Surrogate-model predictions

ScGe₂(010) grown on MgH₂(110) was studied in surrogate r2SCAN+rVV10 (remark: this method failed a lab check: work of separation), where its work of interfacial separation equals 1.07 J/m².

Within surrogate r2SCAN+rVV10, Ir₂P(110) grown on InGaSb₂(100) [zincblende (110)] (remark: this method failed a lab check: work of separation) is found to have a work of interfacial separation of 2.19 J/m².

Within surrogate r2SCAN+rVV10, NiSi(111) grown on Fe(100) is found to have a work of interfacial separation of 4.53 J/m².

a Ce(111) coating on TaN-terminated ε-Fe2N-type Ta₂N(101̄1) was studied in surrogate r2SCAN+rVV10 (remark: this method has passed no lab check, and failed one on pairs that react), where its work of separation (WoS) equals 3.08 J/m².

Within surrogate r2SCAN+rVV10, Pm-3m ErMg(111) on Fd-3m PrMg2(111) is found to have a work of interfacial separation of 1.98 J/m².

Within surrogate r2SCAN+rVV10, FePt(001) grown on NaErS₂(101̄4) (remark: this method failed a lab check: work of separation) is found to have a work of interfacial separation of 2.18 J/m².

ZrIr₃(111) grown on ScRh₃(111) was studied in surrogate r2SCAN+rVV10, where its work of interfacial separation equals 5.25 J/m².

Within surrogate r2SCAN+rVV10, IrO₂(110) grown on Ni₃Sn₄(100) is found to have a work of interfacial separation of 2.41 J/m².

Within surrogate r2SCAN+rVV10, Fe(110) grown on AlGaAs₂(100) [zincblende (110)] (remark: this method failed a lab check: work of separation) is found to have a work of interfacial separation of 2.45 J/m².

Within surrogate r2SCAN+rVV10, CaZnF₄(101) grown on CaBr₂(110) is found to have a work of interfacial separation of 0.68 J/m².

F-43m ZnTe(111)A on Fm-3m Mg2Ge(111) was studied in surrogate r2SCAN+rVV10, where its work of interfacial separation equals 0.89 J/m².

Nb₃B₂(110) grown on V₂C(010) was studied in surrogate r2SCAN+rVV10, where its work of interfacial separation equals 4.76 J/m².

Within surrogate r2SCAN+rVV10, HfC(100) grown on V₃B₄(001) is found to have a work of interfacial separation of 3.76 J/m².

Within surrogate r2SCAN+rVV10, I4/mcm CuAl2(101) on Cmce Ga(100) is found to have a work of interfacial separation of 1.72 J/m².

Within surrogate r2SCAN+rVV10, Pmmn CuTe(001) on I-42d ZnSiAs2(110) (remark: this method failed a lab check: work of separation) is found to have a work of interfacial separation of 0.24 J/m².

Within surrogate r2SCAN+rVV10, Ra(110) grown on rhombohedral LaAlO₃(101̄4) (remark: this method failed a lab check: work of separation) is found to have a work of interfacial separation of 0.89 J/m².

Within surrogate r2SCAN+rVV10, Cmcm TaB(001) on F-43m BeSe(110) (remark: this method failed a lab check: work of separation) is found to have a work of interfacial separation of 1.4 J/m².

Within surrogate r2SCAN+rVV10, Ni(111) grown on NaI(100) (remark: this method failed a lab check: work of separation) is found to have a work of interfacial separation of 0.65 J/m².

RbBr(110) grown on MnF₂(110) was studied in surrogate r2SCAN+rVV10, where its work of interfacial separation equals 0.43 J/m².

Pt₃Si(101̄) grown on SrRuO₃(100) was studied in surrogate r2SCAN+rVV10, where its work of interfacial separation equals 2.57 J/m².

Within surrogate r2SCAN+rVV10, Pa(110) grown on tetragonal MoO₂(100) is found to have a work of interfacial separation of 3.9 J/m².

Within surrogate r2SCAN+rVV10, LaRu₂(111) grown on Ti₆Ge₅(110) is found to have a work of interfacial separation of 3.01 J/m².

ZnGa₂O₄(111) grown on RbDyO₂(0001) was studied in surrogate r2SCAN+rVV10, where its work of interfacial separation equals 1.38 J/m².

Within surrogate r2SCAN+rVV10, PdTe(0001) grown on PdAs₂(111) is found to have a work of interfacial separation of 2.23 J/m².

Within surrogate r2SCAN+rVV10, Ni(100) grown on NbAs₂(101̄) is found to have a work of interfacial separation of 3.02 J/m².

Within surrogate r2SCAN+rVV10, HoTe(100) grown on Ti₃AlC(100) is found to have a work of interfacial separation of 2.24 J/m².

MoSi₂(101) grown on Tc(101̄0) was studied in surrogate r2SCAN+rVV10, where its work of interfacial separation equals 4.75 J/m².

Pm-3m AuZn(110) on C2/c Pd5B2(201) was studied in surrogate r2SCAN+rVV10, where its work of interfacial separation equals 2.77 J/m².

Within surrogate r2SCAN+rVV10, Pt₂Ge(112̄1) grown on ScAuSn(110) (remark: this method failed a lab check: work of separation) is found to have a work of interfacial separation of 2.82 J/m².

CoAl(110) grown on CuGaSe₂(110) was studied in surrogate r2SCAN+rVV10 (remark: this method failed a lab check: work of separation), where its work of interfacial separation equals 1.65 J/m².

Within surrogate r2SCAN+rVV10, HfW₂(110) grown on Sr₂B₂O₅(001) (remark: this method failed a lab check: work of separation) is found to have a work of interfacial separation of 1.82 J/m².

BiOBr(001) grown on SrHCl(001) was studied in surrogate r2SCAN+rVV10, where its work of interfacial separation equals 0.49 J/m².